Machine-learning estimates for materials that may not exist (not first-principles results).

- nickel containing dissolved hydrogen at 450 kelvin: ML-r2SCAN Gibbs free energy of grain boundary segregation -0.31 eV
- HgIn(01-12) (R-3m)/RbSmS2(0001) (R-3m): ML-r2SCAN+rVV10 (remark: this method failed a lab check) work of separation 0.29 J m⁻²
- P-3m1 MgBr2(0001) on P63/mmc Li3As(0001): ML-r2SCAN+rVV10 with HSE06 band edges valence-band edge of MgBr2 above that of Li3As -4.95 eV
- Pd3PtZnAl in Pmn21, (110) surface: ML-r2SCAN+rVV10 electron work function 4.74 eV